formula, space group, case, theory, result
(001)-oriented MnNb8 surface, No. 139, -, ML-RPBE, E_ad of O using RPBE -2.2 eV
SrAl3Bi2, C2/m, (110) surface, an ML model of the study of adsorption in HSE06+D4 (starting from r2SCAN's structures), CO adsorption energy (HSE06+D4) -0.7 eV
MnRu2Al4, R-3m, (0001) surface, ML-r²SCAN, adsorption energy E_ads of F at the r2SCAN level -1.5 eV
(010)-oriented BaV6O16 surface, No. 38, -, ML-RPBE, E_ad of N using RPBE 2.3 eV
(11-20)-oriented Al8BC5 surface, No. 191, -, ML-RPBE, RPBE-calculated adsorption energy E_ads for CO -1.2 eV
(3-2-12)-oriented Zr6GaC surface, No. 148, -, an ML model of the study of adsorption in HSE06+D4 (starting from r2SCAN's structures), H adsorption energy (HSE06+D4) -1.4 eV
(11-20)-oriented AlNbCu surface, No. 194, -, ML-r²SCAN, adsorption energy E_ads of Cl at the r2SCAN level -2.1 eV
(11-22)-oriented Zr3Nb6N8 surface, No. 162, -, ML-r²SCAN, adsorption energy E_ads of O at the r2SCAN level -2.3 eV
(112)-oriented Pt2HfTl surface, No. 139, -, ML-RPBE, E_ad of Cl using RPBE -1.4 eV
Cr2Co3Ge, P-3m1, (10-14) surface, ML-RPBE, RPBE-calculated adsorption energy E_ads for COOH -1.3 eV
(101)-oriented FeThN2 surface, No. 123, -, an ML model of the study of adsorption in HSE06 (starting from r2SCAN's structures), HSE06-calculated hydrogen adsorption energy ΔE_H -0.8 eV
(100)-oriented LiLu2AgMg8S12 surface, No. 5, -, ML-r²SCAN, adsorption energy E_ads of H at the r2SCAN level 1.2 eV
Rh7PbB8Br, Pmmn, (001) surface, an ML model of the study of adsorption in HSE06+D4 (starting from r2SCAN's structures), S adsorption energy (HSE06+D4) -0.1 eV
(10-1)-oriented Sc3Ir8 surface, No. 12, -, an ML model of the study of adsorption in HSE06+D4 (starting from r2SCAN's structures), NH3 adsorption energy (HSE06+D4) -1.5 eV
LiTaO2, P63/mmc, (20-21) surface, an ML model of the study of adsorption in HSE06+D4 (starting from r2SCAN's structures), OH adsorption energy (HSE06+D4) -2.0 eV
(001)-oriented SrPd2Bi2 surface, No. 129, -, ML-RPBE, RPBE-calculated adsorption energy E_ads for CH3 1.1 eV
(101)-oriented YTi2Pt2 surface, No. 139, -, an ML model of the study of adsorption in HSE06 (starting from r2SCAN's structures), HSE06-calculated hydrogen adsorption energy ΔE_H -0.9 eV
Ta6V4Co6Mo9W5, P1, (010) surface, ML-r²SCAN, adsorption energy E_ads of S at the r2SCAN level -3.4 eV
(01-12)-oriented V16Cd8C11 surface, No. 166, -, an ML model of the study of adsorption in HSE06+D4 (starting from r2SCAN's structures), N adsorption energy (HSE06+D4) -1.6 eV
(210)-oriented KRhAs surface, No. 198, -, ML-r²SCAN, CO adsorption energy (r2SCAN) -1.9 eV
(312)-oriented Fe2PtCu surface, No. 123, -, ML-RPBE, RPBE-calculated adsorption energy E_ads for OH -0.4 eV
Co2Bi3As, P-3m1, (0001) surface, ML-RPBE, RPBE-calculated adsorption energy E_ads for OH 0.8 eV
(010)-oriented Fe2Pt13 surface, No. 63, -, ML-RPBE, RPBE-calculated adsorption energy E_ads for CH3 0.7 eV
Fe3Si3Ge2, P-1, (01-2) surface, an ML model of the study of adsorption in HSE06+D4 (starting from r2SCAN's structures), CO adsorption energy (HSE06+D4) -2.0 eV